Estimates from a network trained on simulations (not simulated directly)

ML-r2SCAN run on Li contact on InGaP₂(110) finished: interface energy = -2.92 J/m²
ML-r2SCAN run on Pd₂Ge contact on AlSb(110) finished: interface energy = 0.31 J/m²